# Output of a DFT surrogate for materials that may not exist (not first-principles results)

junction between In₀.₅Al₀.₅As₀.₇₅Sb₀.₂₅ and AlSb, pseudomorphic on Al₀.₈₁₂₅Ga₀.₁₈₇₅Sb(001) by ML-HSE06 + SOC (remark: this method failed a lab check) -> conduction band offset of AlSb with respect to In₀.₅Al₀.₅As₀.₇₅Sb₀.₂₅ 0.81 eV